Predictions of a model fitted to DFT for known or invented materials.

ML-r2SCAN run on Ca7Al28SiSn2 in #162 finished: vibrational free energy (50 K) = 37.9 meV/atom